Surrogate-model predictions

crystal & space group & system & functional & result \\
\hline
alpha-quartz silica & P3$_{2}$21 & Li$_{\mathrm{Si}}$–Mg$_{\mathrm{Si}}$ & surrogate HSE06 & pairing energy (energy cost of separating the pair) for Li$_{\mathrm{Si}}^{0}$ + Mg$_{\mathrm{Si}}^{-}$ -> (Li$_{\mathrm{Si}}$–Mg$_{\mathrm{Si}}$)$^{-}$ 3.39 eV \\
monoclinic HfO2 & P21/c & Ti on Hf's site next to interstitial Mn & ML-HSE06 & pairing energy (energy cost of separating the pair) for Ti$_{\mathrm{Hf}}^{0}$ + Mn$_{\mathrm{i}}^{+}$ -> (Ti$_{\mathrm{Hf}}$–Mn$_{\mathrm{i}}$)$^{+}$ 0.63 eV \\
theta-alumina & - & La$_{\mathrm{Al}}$–Ti$_{\mathrm{Al}}$ & surrogate HSE06 & pairing energy (energy cost of separating the pair) for E$_{F}$ at midgap 0.27 eV \\
β-Si3N4 & P63/m & P on N's site next to Se on N's site & ML-estimated HSE06 & pairing energy (energy cost of separating the pair) for P$_{\mathrm{N}}^{0}$ + Se$_{\mathrm{N}}^{+}$ -> (P$_{\mathrm{N}}$–Se$_{\mathrm{N}}$)$^{+}$ 0.07 eV \\
4H-silicon carbide & - & Ge$_{\mathrm{Si}}$–O$_{\mathrm{Si}}$ & ML-HSE06 & pairing energy (energy cost of separating the pair) for Ge$_{\mathrm{Si}}^{0}$ + O$_{\mathrm{Si}}^{0}$ -> (Ge$_{\mathrm{Si}}$–O$_{\mathrm{Si}}$)$^{0}$ 0.24 eV \\
monoclinic ZrO2 & P21/c & As on Zr's site next to interstitial Cu & surrogate HSE06 & pairing energy (energy cost of separating the pair) for As$_{\mathrm{Zr}}^{3-}$ + Cu$_{\mathrm{i}}^{+}$ -> (As$_{\mathrm{Zr}}$–Cu$_{\mathrm{i}}$)$^{2-}$ 1.69 eV \\
InGaZnO4 & P2/m & La on Ga's site next to interstitial O, an ordered alloy & ML-predicted HSE06 & pairing energy (energy cost of separating the pair) for La$_{\mathrm{Ga}}^{0}$ + O$_{\mathrm{i}}^{+}$ -> (La$_{\mathrm{Ga}}$–O$_{\mathrm{i}}$)$^{+}$ 0.38 eV \\
ceria (CeO$_{2}$) & - & Cu$_{\mathrm{i}}$–N$_{\mathrm{i}}$ & ML-HSE06 & pairing energy (energy cost of separating the pair) for neutral defects 1.95 eV \\
c-silicon & - & Au$_{\mathrm{Si}}$–Zn$_{\mathrm{Si}}$ & surrogate HSE06 & pairing energy (energy cost of separating the pair) for Au$_{\mathrm{Si}}^{0}$ + Zn$_{\mathrm{Si}}^{2-}$ -> (Au$_{\mathrm{Si}}$–Zn$_{\mathrm{Si}}$)$^{2-}$ 1.12 eV \\
zinc blende gallium arsenide & F$\bar{4}$3m & In$_{\mathrm{Ga}}$–P$_{\mathrm{Ga}}$ & surrogate HSE06 & pairing energy (energy cost of separating the pair) for E$_{F}$ at the VBM 0.05 eV \\
wurtzite gallium nitride & P6$_{3}$mc & S$_{\mathrm{N}}$–Li$_{\mathrm{i}}$ & ML-estimated HSE06 & pairing energy (energy cost of separating the pair) for S$_{\mathrm{N}}^{+}$ + Li$_{\mathrm{i}}^{+}$ -> (S$_{\mathrm{N}}$–Li$_{\mathrm{i}}$)$^{2+}$ -0.42 eV \\
C & Fd-3m & interstitial H next to interstitial vanadium (V, which isn't a vacancy) & ML-HSE06 & pairing energy (energy cost of separating the pair) for E$_{F}$ at the VBM 0.06 eV \\
2H-tungsten disulfide & P6$_{3}$/mmc & K$_{\mathrm{W}}$–Lu$_{\mathrm{W}}$ & ML-HSE06 & pairing energy (energy cost of separating the pair) for K$_{\mathrm{W}}^{+}$ + Lu$_{\mathrm{W}}^{-}$ -> (K$_{\mathrm{W}}$–Lu$_{\mathrm{W}}$)$^{0}$ 1.16 eV \\
beta-gallium oxide & - & K$_{\mathrm{Ga}}$–Cl$_{\mathrm{i}}$ & ML-predicted HSE06 & pairing energy (energy cost of separating the pair) for K$_{\mathrm{Ga}}^{2-}$ + Cl$_{\mathrm{i}}^{0}$ -> (K$_{\mathrm{Ga}}$–Cl$_{\mathrm{i}}$)$^{2-}$ 0.68 eV \\
2H-tungsten diselenide & P6$_{3}$/mmc & Si$_{\mathrm{W}}$–Si$_{\mathrm{W}}$ & surrogate HSE06 & pairing energy (energy cost of separating the pair) for neutral defects 0.17 eV \\
zinc blende indium phosphide & F$\bar{4}$3m & Mn$_{\mathrm{i}}$–N$_{\mathrm{i}}$ & ML-HSE06 & pairing energy (energy cost of separating the pair) for E$_{F}$ at the CBM 1.15 eV \\
ordered Hf$_{0.5}$Zr$_{0.5}$O$_{2}$ & Pc & Fe$_{\mathrm{Zr}}$–Be$_{\mathrm{i}}$, alloy in an ordered configuration & ML-HSE06 & pairing energy (energy cost of separating the pair) for neutral defects 5.97 eV \\
hafnon (hafnium silicate) & - & Ge$_{\mathrm{Si}}$–Te$_{\mathrm{O}}$ & ML-estimated HSE06 & pairing energy (energy cost of separating the pair) for E$_{F}$ at the CBM 0.02 eV \\
zinc blende boron arsenide & - & Y$_{\mathrm{B}}$–Cl$_{\mathrm{i}}$ & ML-estimated HSE06 & pairing energy (energy cost of separating the pair) for Y$_{\mathrm{B}}^{0}$ + Cl$_{\mathrm{i}}^{+}$ -> (Y$_{\mathrm{B}}$–Cl$_{\mathrm{i}}$)$^{+}$ 0.62 eV \\
zinc blende cadmium telluride & - & Va$_{\mathrm{Te}}$–Mn$_{\mathrm{i}}$ & ML-HSE06 & pairing energy (energy cost of separating the pair) for neutral defects 0.81 eV \\
boron nitride & F$\bar{4}$3m & C$_{\mathrm{B}}$–Mg$_{\mathrm{B}}$ & surrogate HSE06 & pairing energy (energy cost of separating the pair) for C$_{\mathrm{B}}^{+}$ + Mg$_{\mathrm{B}}^{-}$ -> (C$_{\mathrm{B}}$–Mg$_{\mathrm{B}}$)$^{0}$ 1.15 eV \\
CuAu-I ordered InGaAs2 & P-4m2 & Na on Ga's site next to Zn on Ga's site, an ordered alloy & ML-HSE06 & pairing energy (energy cost of separating the pair) for Na$_{\mathrm{Ga}}^{-}$ + Zn$_{\mathrm{Ga}}^{-}$ -> (Na$_{\mathrm{Ga}}$–Zn$_{\mathrm{Ga}}$)$^{2-}$ -0.15 eV \\
zinc blende Si$_{0.5}$Ge$_{0.5}$ & - & Ag$_{\mathrm{Si}}$–Cu$_{\mathrm{Si}}$, alloy in an ordered configuration & estimated HSE06 & pairing energy (energy cost of separating the pair) for Ag$_{\mathrm{Si}}^{-}$ + Cu$_{\mathrm{Si}}^{-}$ -> (Ag$_{\mathrm{Si}}$–Cu$_{\mathrm{Si}}$)$^{2-}$ 0.25 eV \\
ZnTe & F-43m & interstitial Cu next to interstitial Ni & ML-HSE06 & pairing energy (energy cost of separating the pair) for Cu$_{\mathrm{i}}^{+}$ + Ni$_{\mathrm{i}}^{0}$ -> (Cu$_{\mathrm{i}}$–Ni$_{\mathrm{i}}$)$^{+}$ 0.22 eV \\
2H-MoS2 & P63/mmc & Ta on Mo's site next to Zr on Mo's site & ML-predicted HSE06 & pairing energy (energy cost of separating the pair) for Ta$_{\mathrm{Mo}}^{-}$ + Zr$_{\mathrm{Mo}}^{2-}$ + h⁺ -> (Ta$_{\mathrm{Mo}}$–Zr$_{\mathrm{Mo}}$)$^{2-}$ -0.37 eV \\
c-indium oxide & - & Al$_{\mathrm{In}}$–Cr$_{\mathrm{i}}$ & ML-estimated HSE06 & pairing energy (energy cost of separating the pair) for neutral defects 0.4 eV \\
rutile GeO2 & P42/mnm & La on Ge's site next to N on O's site & ML-predicted HSE06 & pairing energy (energy cost of separating the pair) for E$_{F}$ at the VBM 2.1 eV \\
diamond-cubic germanium & - & substitutional tin atom next to a vanadium interstitial & ML-HSE06 & pairing energy (energy cost of separating the pair) for Sn$_{\mathrm{Ge}}^{0}$ + vanadium$_{\mathrm{i}}^{0}$ -> (Sn$_{\mathrm{Ge}}$–vanadium$_{\mathrm{i}}$)$^{0}$ 0.08 eV \\